| Crystal | Symmetry | Case | Functional | Remark | Result |
|---|---|---|---|---|---|
| orthorhombic Ti4Ru2WC2N | Cmcm | - | ML-DFT-HSE06 | - | predicted band-gap energy 0.00 eV |
| monoclinic Ba2MgGa2P4 | C2/m | Mn atom occupying a Mg lattice site (MnMg) | ML-r2SCAN with HSE06 band edges | further charges may be stable | (+/0) CTL above the VBM 0.27 eV |
| glassy La0.65Si0.31Ti0.04O0.838N0.558 | - | - | ML-DFT-r2SCAN | a learned potential made the glass | ΔE_f -2.59 eV atom⁻¹ |
| Ba(ClO4)2 | Fddd | - | ML-r2SCAN+rVV10 | - | effective mass of electrons 0.64 m0 |
| hexagonal Ru | P6_3/mmc | dilute Ge impurity | ML-DFT-r2SCAN | - | heat of solution with respect to the pure elemental solute 0.22 eV |
| Ta2Co/GaN(0001) contact | - | - | ML-DFT-r2SCAN | - | interfacial energy σ 0.94 J m⁻² |
| monoclinic LaTiMnV2C4 | C2/m | - | ML-DFT-r2SCAN | - | ρ(300 K) 84 μΩ-cm |
| orthorhombic CsS(010)/orthorhombic Si2N2O(100) interface | - | - | ML-r2SCAN+rVV10 | this method failed a lab check | separation work 1.73 J m⁻² |
| glassy La21In10Se6S63 | - | - | ML-r2SCAN+rVV10 | a learned potential made the glass | mass density (ρ) 4.61 g/cm3 |
| monoclinic Rb2Sr2UO6 | C2/m | - | ML-DFT-r2SCAN | - | effective mass of electrons 40 m0 |
| monoclinic AmSnTe3Se2(112) | Cm | - | ML-r2SCAN+rVV10 | - | WF 5.06 eV |
| KLi5MgTe4 | Cmcm | - | ML-r2SCAN+rVV10 | - | shear modulus G 13.5 GPa |
| triclinic La2TeO6 | P1 | Zr atom occupying a La lattice site (ZrLa) | ML-DD-RSH-CAM | further charges may be stable | acceptor ionization energy (0/-) 4.75 eV |
| tetragonal MnZr5N6 | P4_3 | - | ML-DFT-r2SCAN | - | predicted band-gap energy 0.00 eV |
| KNbO3/SrZr0.5Hf0.5O3 heterostructure (substrate: La0.5Y0.5ScO3(001)) | - | - | an ML model of a dielectric-dependent hybrid with spin–orbit coupling | this method failed a lab check | VBO (KNbO3 − SrZr0.5Hf0.5O3) 0.54 eV |
| KTaO3/NaSbO3 heterostructure (substrate: Ba0.5Ca0.5TiO3(001)) | - | - | an ML model of a dielectric-dependent hybrid with spin–orbit coupling | this method failed a lab check | VBO (KTaO3 − NaSbO3) 0.49 eV |
| glassy Al0.35Zr0.34Hf0.31O0.912N0.608 | - | - | ML-r2SCAN+rVV10 | a learned potential made the glass | energy of formation -2.69 eV atom⁻¹ |
| monoclinic Ba3Cu2Ta4 | C2/m | - | ML-DFT-r2SCAN | - | predicted band-gap energy 0.00 eV |
| Hf | P63/mmc | dilute Si solute | ML-DFT-r2SCAN | - | heat of solution with respect to the pure elemental solute -0.59 eV |
| tetragonal PbTiO3 | I4/m | Nb atom occupying a Ti lattice site (NbTi) | ML-DFT-HSE06 | further charges may be stable | (+/0) CTL above the VBM 3.21 eV |
| MgZrN2 | I41/amd | Rh on Mg's site | ML-DD-RSH-CAM | further charges may be stable | acceptor ionization energy (0/-) 2.07 eV |
| amorphous As11Si3S86 | - | - | an ML model of a learned potential | - | mass density (ρ) 2.19 g/cm3 |
| hexagonal PdTe(10-10)/cubic SrTiO3(110) interface | - | - | ML-r2SCAN+rVV10 | this method failed a lab check | separation work 0.41 J m⁻² |
| tetragonal TiP(110) | I4mm | - | an ML model of the study of adsorption in HSE06+D4 (starting from r2SCAN's structures) | - | energy of adsorption of hydrogen from D4-corrected HSE06 -0.18 eV |
| triclinic LiGdHg10Te4S8(010) | P1 | - | ML-r2SCAN+rVV10 | - | surface energy per unit area 0.34 J m⁻² |
| Y2ZrS5 | Pnma | - | ML-DFT-HSE06 | - | electronic contribution to the dielectric constant 7.66 |
| glassy (B2O3)0.449(GeO2)0.246(SiO2)0.159(WO3)0.145 | - | - | ML-r2SCAN+rVV10 | a learned potential made the glass | Young modulus 32.5 GPa |
| tetragonal Mg7Al3Co2Si2Ni2 | P4/nmm | - | ML-DFT-HSE06 | - | predicted band-gap energy 0.00 eV |
| tetragonal Mg2GaBS4 | I-4 | vacant Ga site (VGa) | ML-DFT-HSE06 | further charges may be stable | acceptor ionization energy (0/-) 1.00 eV |
| tetragonal YMg2Rh3 | P4/mmm | - | ML-DFT-r2SCAN | - | ρ(300 K) 5.8 μΩ-cm |
| orthorhombic CsTlZnF6 | Imma | - | ML-DFT-HSE06 | - | predicted band-gap energy 3.55 eV |
| film of crystalline WC on amorphous SiO2 | - | - | ML-DFT-r2SCAN | a learned potential made the glass | W_sep (unrelaxed) 0.63 J m⁻² |